Formula  Space group  Method  Remark  Result
film of KZnF3(110) [Pm-3m] on AlSb(100) [F-43m]  -  ML-r2SCAN+rVV10  this method failed a lab check  work of separation 1.13 J m-2
SiBAsO6  No. 1  ML-r2SCAN+rVV10  -  K0 61 GPa